Estimated by a model fitted to DFT

ML-estimated HSE06 gives C occupying one O site next to one Cu atom in place of a host Zn atom in wurtzite ZnO a binding energy (positive if they attract) (C_O(+2) + Cu_Zn(0) → C_O–Cu_Zn(+2)) of 1.14 eV.
ML-predicted HSE06 gives Fe on Ga's site next to Li on Ga's site in zinc-blende GaAs a pair binding energy at total charge -1 of 0.22 eV.
ML-HSE06 predicts that aluminum on the calcium site paired with interstitial fluorine in CaF2 (Fm-3m) has a fixed-charge binding energy for Al_Ca(+1) + F_i(-1) → Al_Ca–F_i(0) of 1.01 eV.
surrogate HSE06 predicts that the 1NN complex of Al on the La sublattice with one Mg atom in place of a host La atom in A-type La2O3 has a binding energy of the pair in charge state -2 of -0.03 eV.
ML-predicted HSE06 gives the Mn_Al-Ni_i pair in wurtzite AlN a complex binding energy with E_F at the conduction band's bottom of 0.5 eV.
ML-predicted HSE06 predicts that the nearest-neighbour configuration of C occupying one Si site and substitutional Sb on the Si site in quartz (SiO2) (P3221) has a binding energy (positive if they attract) (C_Si(0) + Sb_Si(-1) + e⁻ → C_Si–Sb_Si(-2)) of 1.76 eV.
estimated HSE06 predicts that substitutional phosphorus on the oxygen sublattice beside substitutional gallium on the aluminum sublattice in α-Al2O3 has a binding energy (positive if they attract) (Ga_Al(0) + P_O(-1) → Ga_Al–P_O(-1)) of 0.56 eV.
ML-predicted HSE06 gives a molybdenum atom occupying a copper site next to silicon replacing a copper atom in Cu2O (Pn-3m) a binding energy, neutral complex from neutral partners of 0.53 eV.